All results below come from a machine-learned surrogate that estimates what the named method would give; none is a calculation or measurement. Some random noise has been added.

The estimated r2SCAN functional places the segregation energy (energy change on moving the dopant from inside the semiconductor to its most stable interface site) for interstitial N in the interfacial region of Y2Au/Si(001) (remark: an idealized interface) at -3.21 eV.
Note on one W atom in an interstitial position located at the Si(111)/Mo3Ge boundary (remark: an idealized interface): segregation energy per atom (most stable interface position minus a position inside the semiconductor) with estimated r2SCAN is -3.02 eV.
Estimated r2SCAN+rVV10 | TiN(001) deposited over Cl at 0.54 monolayer coverage on Mo-ended A15-type Mo3Si(110) (remark: this method has passed no lab check, and failed one on pairs that react) | impurity-modified work of separation | about 1.83 J/m²
The predicted association energy (energy released on pairing, with all species neutral) for the first-neighbour pair formed by an extra Ta atom between lattice sites and substitutional Sr on the Ti site in TiO2 (I41/amd), using estimated HSE06, is about 5.0 eV.
What does estimated r2SCAN give for the dopant segregation energy (best interface site relative to the semiconductor interior, negative if the interface is preferred) of an interface between Mg and SiGe(110) containing In substituting for Si (remark: an idealized interface)? -1.0 eV.
What does estimated r2SCAN+rVV10 give for the relaxed film-substrate work of separation of a layer of Ru(0001) on a substrate of BaO-ended BaZrO3(001) (cubic perovskite structure) with Cr at 1/3 monolayer coverage sandwiched between them (remark: this method failed a lab check: a work of adhesion's change between two substrates)? 2.3 J/m².
Checked the estimated r2SCAN dopant segregation energy for the MnSi (FeSi type)/SiGe(001) interface with the N_Si substitutional defect (remark: an idealized interface) and got -2.3 eV.
The short answer is that the estimated r2SCAN+rVV10 impurity-modified work of separation for K(110) deposited over 1.2e15 atoms/cm² of Cl on rock salt-type MgO(110) (remark: this method failed a lab check: a work of adhesion's change between two substrates) is about 0.25 J/m².
